Machine-learning estimates, not calculations

Formula & Case & Method & Migration barrier [eV] \\
\hline
4H-SiC & Bi_C–V_C complex in charge state -2 & ML-predicted r2SCAN & 4.51 \\